Estimates from a network trained on simulations for real and hypothetical materials (not first-principles results).

formula; space group; method; mean electron effective mass [electron masses]
FrBa2Rh3SeCl4O12; P21/c; ML-r2SCAN; 4